The (001) face of Na<sub>2</sub>YSbS (No. 123) was studied in ML-DFT-r2SCAN, where its surface energy equals 0.42 J/m².